## Mn8Fe2Cu30Te2Pd3 [P4/mmm]
ML-r2SCAN results
estimated band gap E_g: 0.00 eV

## Sr2AlGa4Fe2Au3 [Imma]
ML-r2SCAN results
estimated band gap E_g: 0.00 eV

## CoPt2Cu [Pmmm, orthorhombic]
ML-r2SCAN results
estimated band gap E_g: 0.00 eV

## Sc8Ga2Al [Immm, orthorhombic]
ML-r2SCAN results
estimated band gap E_g: 0.00 eV